ML estimates for known or invented materials (not calculations)

Calculations on InNpO₄ (P-3, No. 147) with ML-r2SCAN+rVV10 yield a mean electron mass of 5.5 m_e.
Calculations on KNaTaWO₆ (R3m, No. 160) with ML-PBEsol yield an energy of formation of -2.46 eV/atom.
Calculations on non-crystalline Ti₀.₅₄Ge₀.₄₆O₂ with ML-r2SCAN+rVV10 (remark: a learned potential made the glass) yield a formation energy of -2.55 eV/atom.
With ML-HSE06, we obtain for BeSeO4 (I-4) a predicted band gap of 6.62 eV.